# Neural-network predictions for known or invented materials (not first-principles results)

When orthorhombic AlLiMg2Se3Te [No. 31] is calculated with ML-HSE06, the high-frequency relative permittivity is 4.57. When rhombohedral Mn2O6WZn [No. 146] is calculated with ML-HSE06, on the structure from r2SCAN+U, the high-frequency relative permittivity is 4.84. We ran ML-r²SCAN on monoclinic Al2O13Sn6 [No. 12] and found that its r2SCAN electronic dielectric constant is 4.37. We ran ML-HSE06 on SrPa6O16 [Amm2] and found that its high-frequency relative permittivity is 4.64. When monoclinic lithium orthotantalate [No. 12] is calculated with ML-HSE06, the high-frequency relative permittivity is 3.55. When SrLaPSe [R3m] is calculated with ML-HSE06, the high-frequency relative permittivity is 7.15. When monoclinic Al10C10MgSr4 [No. 12] is calculated with ML-r²SCAN, the r2SCAN electronic dielectric constant is 7.91. We ran ML-HSE06 on tetragonal CsFrSm2Te4 [No. 119] and found that its high-frequency relative permittivity is 5.99. When orthorhombic Be2Ca2H5RbSr2Te4 [No. 68] is calculated with ML-r²SCAN, the r2SCAN electronic dielectric constant is 5.01. We ran ML-HSE06 on Ag3Al2F14 [P-1] and found that its high-frequency relative permittivity is 3.18. When tetragonal iron(III) niobate [No. 109] is calculated with ML-r2SCAN+U and HSE06, the high-frequency relative permittivity is 5.74. When rhombohedral B6CaO18Sr6Ti [No. 148] is calculated with ML-r²SCAN, the high-frequency relative permittivity is 3.18. We ran ML-r²SCAN on CdTiN2 [P4/nmm] and found that its high-frequency relative permittivity is 9.0. When rhombohedral InO3Tm [No. 161] is calculated with ML-r²SCAN, the r2SCAN electronic dielectric constant is 4.09. When tetragonal Au2CdS4Si [No. 81] is calculated with ML-HSE06, the high-frequency relative permittivity is 5.50. We ran ML-r²SCAN on monoclinic Ga7O12Sc [No. 14] and found that its r2SCAN electronic dielectric constant is 3.80. When monoclinic CaF5Pd [No. 15] is calculated with ML-HSE06, the high-frequency relative permittivity is 2.74. When SnCl2 [Fm-3m] is calculated with ML-r²SCAN, the high-frequency relative permittivity is 4.74. When Rb2GeSe3 [C2/m] is calculated with ML-r2SCAN and r2SCAN+rVV10, the high-frequency relative permittivity is 3.99. We ran ML-HSE06 on orthorhombic CCl3F [No. 61] and found that its high-frequency relative permittivity is 2.42. When Ca10Zr3TiAl4N16 [Pbcn] is calculated with ML-HSE06, the high-frequency relative permittivity is 5.45. When Sr4PI5 [C2/m] is calculated with ML-r²SCAN, the r2SCAN electronic dielectric constant is 3.88. When monoclinic CaNa5P4Ta [No. 9] is calculated with ML-HSE06, the high-frequency relative permittivity is 5.78. We ran ML-r²SCAN on tetragonal CdO5Sr4 [No. 87] and found that its high-frequency relative permittivity is 3.85.